Machine-learning estimates, not calculations

{"formula": "rock-salt InTe(111) deposited on rhombohedral NaRhO2(10-14)", "xc": "estimated r2SCAN+rVV10", "remark": "this method failed a lab check: work of separation", "ideal work of separation [J/m²]": 0.92}
{"formula": "cubic YP(100) deposited on hexagonal MoSe2(0001)", "xc": "estimated r2SCAN+rVV10", "remark": "this method failed a lab check: work of separation", "ideal work of separation [J/m²]": 0.46}
{"formula": "Cr(110)/KBr(110) (rock salt structure)", "xc": "estimated r2SCAN+rVV10", "remark": "this method failed a lab check: a work of adhesion's change between two substrates", "ideal work of separation [J/m²]": 0.51}
{"formula": "hexagonal Ti5Si3(0001) deposited on A15 Nb3Au(111)", "xc": "estimated r2SCAN+rVV10", "ideal work of separation [J/m²]": 4.55}
{"formula": "trirutile ZnSb2O6(101) deposited on rhombohedral GaF3(01-12)", "xc": "estimated r2SCAN+rVV10", "ideal work of separation [J/m²]": 1.58}
{"formula": "tetragonal Nb5Se4(110) deposited on CsCl-type YbPd(110)", "xc": "estimated r2SCAN+rVV10", "ideal work of separation [J/m²]": 1.44}
{"formula": "Ia-3 Sc2O3(100) on I4/mmm Ba2ZrS4(001)", "xc": "estimated r2SCAN+rVV10", "ideal work of separation [J/m²]": 0.92}
{"formula": "tetragonal BaTiO3(100) deposited on orthorhombic Ge2ON2(110)", "xc": "estimated r2SCAN+rVV10", "ideal work of separation [J/m²]": 1.41}
{"formula": "cubic TiW(110) [bcc (110)] deposited on monoclinic Al2O3(100)", "xc": "estimated r2SCAN+rVV10", "remark": "this method failed a lab check: work of separation", "ideal work of separation [J/m²]": 1.17}
{"formula": "marcasite-type NiSb2(101) deposited on hexagonal Ti2AlC(0001)", "xc": "estimated r2SCAN+rVV10", "ideal work of separation [J/m²]": 3.22}
{"formula": "Cmmm BiTi8O7(010) on Pm-3m LaPd3(111)", "xc": "estimated r2SCAN+rVV10", "ideal work of separation [J/m²]": 1.86}
{"formula": "hexagonal Tc(0001) deposited on hexagonal GaS(0001)", "xc": "estimated r2SCAN+rVV10", "remark": "this method failed a lab check: work of separation", "ideal work of separation [J/m²]": 1.13}
{"formula": "cubic LaSe(100) deposited on cubic LaSb(100)", "xc": "estimated r2SCAN+rVV10", "ideal work of separation [J/m²]": 0.79}
{"formula": "tetragonal Zr3Si(100) deposited on SiO2(001) [P4_32_12]", "xc": "estimated r2SCAN+rVV10", "remark": "this method failed a lab check: work of separation", "ideal work of separation [J/m²]": 3.17}
{"formula": "bcc Cr(110) deposited on tetragonal ZnSnP2(110)", "xc": "estimated r2SCAN+rVV10", "remark": "this method failed a lab check: work of separation", "ideal work of separation [J/m²]": 2.83}
{"formula": "hexagonal LiPd(10-11) deposited on orthorhombic Si2N2O(100)", "xc": "estimated r2SCAN+rVV10", "remark": "this method failed a lab check: work of separation", "ideal work of separation [J/m²]": 3}
{"formula": "rock-salt ThSe(100) deposited on orthorhombic NbB(001)", "xc": "estimated r2SCAN+rVV10", "ideal work of separation [J/m²]": 3.04}
{"formula": "monoclinic Pt3Si(10-1) deposited on tetragonal Mo5Si3(110)", "xc": "estimated r2SCAN+rVV10", "ideal work of separation [J/m²]": 4.15}
{"formula": "Pm-3m TaIr3(100) on F-43m GaAs(100)", "xc": "estimated r2SCAN+rVV10", "remark": "this method failed a lab check: work of separation", "ideal work of separation [J/m²]": 3.86}
{"formula": "4H SiC(0001)A on Fm-3m Rb2O(111)", "xc": "estimated r2SCAN+rVV10", "ideal work of separation [J/m²]": 0.57}
{"formula": "cubic YH2(110) deposited on monoclinic BiVO4(010)", "xc": "estimated r2SCAN+rVV10", "remark": "this method failed a lab check: work of separation", "ideal work of separation [J/m²]": 2}
{"formula": "orthorhombic Pb3O4(100) deposited on sillenite Bi12GeO20(100)", "xc": "estimated r2SCAN+rVV10", "ideal work of separation [J/m²]": 0.87}
{"formula": "1T-PdTe2(0001) deposited on β-W(111)", "xc": "estimated r2SCAN+rVV10", "ideal work of separation [J/m²]": 3.4}
{"formula": "rhombohedral SrCN2(11-20) deposited on rhombohedral MoS2(0001)", "xc": "estimated r2SCAN+rVV10", "ideal work of separation [J/m²]": 0.4}